Approximate values from a learned model (not calculations):

We ran ML-hybrid DFT (HSE06) on O9 P1 S2 Tl1 in No. 19 and found that its predicted minimum vertical band gap in the presence of SOC is 4.92 eV.

When Cd4 Ge3 In4 Sb12 Sn1 in No. 2 is calculated with ML-hybrid DFT (HSE06), the predicted minimum vertical band gap in the presence of SOC is 0.22 eV.